Estimated by a model fitted to DFT

Fm3̄m Co(100) covered by P2₁/m ZrTe₃(001) by estimated r2SCAN+rVV10 → work of separation 1.45 J/m²